C26H26O8 (P-1, #2) | ML-r²SCAN+rVV10 | CBM effective mass 6.2 m_0
I12 Na2 Sr5 (C2/m, #12) | ML-DFT-r2SCAN | CBM effective mass 0.69 m_0
B20 Ga1 H8 In3 S40 (P-1, #2) | ML-DFT-r2SCAN | CBM effective mass 1.86 m_0
Bi9 In1 O18 Sc2 (C2/m, #12) | ML-DFT-r2SCAN | CBM effective mass 0.61 m_0
Si2O5 (P1) | ML-DFT-r2SCAN | CBM effective mass 6.7 m_0
BaSrTe2P4O16 (R-3m) | ML-DFT-r2SCAN | CBM effective mass 3.0 m_0
Ba1 Bi1 Co1 O9 Sr1 Ti2 (P3c1, #158) | ML-r²SCAN+rVV10 | CBM effective mass 3.1 m_0
Hf1 Li2 Mn1 S4 (I-42m, #121) | ML-DFT-r2SCAN | CBM effective mass 1.21 m_0
Br1 F2 Fr1 (R-3m, #166) | ML-DFT-r2SCAN | CBM effective mass 1.19 m_0
B4 K2 O7 (P-1, #2) | ML-DFT-r2SCAN | CBM effective mass 0.62 m_0
Ac1 Ba2 O6 W1 (C2/m, #12) | ML-r²SCAN+U | CBM effective mass 1.07 m_0
Ba4RbGdO6 (Cmcm) | ML-DFT-r2SCAN | CBM effective mass 0.65 m_0